Surrogate-model predictions

PdGa (100) on CoSi (100) by estimated r²SCAN+rVV10 => work of separation 2.56 J/m²
Re (0001)/Ti₂N (111) (anti-rutile type) interface by estimated r²SCAN+rVV10 (remark: this method has passed no lab check, and failed one on pairs that react) => work of separation 3.95 J/m²
P63/mmc Mg(0001) on Fm-3m LaN(100) by estimated r²SCAN+rVV10 (remark: this method failed a lab check: work of separation) => work of separation 0.8 J/m²
Fm-3m Pb(110) on Fm-3m NaBr(100) by estimated r²SCAN+rVV10 (remark: this method failed a lab check: work of separation) => work of separation 0.25 J/m²
Ru₂B₃ (101̄2) on BaWO₄ (101) by estimated r²SCAN+rVV10 (remark: this method failed a lab check: work of separation) => work of separation 1.15 J/m²
Pt (001)/W₅Si₃ (101) (W5Si3 type) interface by estimated r²SCAN+rVV10 (remark: this method has passed no lab check, and failed one on pairs that react) => work of separation 4.86 J/m²
Al(001) on NiSi(011) (MnP structure) by estimated r²SCAN+rVV10 (remark: this method has passed no lab check, and failed one on pairs that react) => work of separation 2.44 J/m²
ZrTe (112̄0) on YRh₂ (100) by estimated r²SCAN+rVV10 => work of separation 2.75 J/m²